YCdAsSe (C2/m) by ML-r2SCAN and r2SCAN+rVV10 → static ε_r 19.5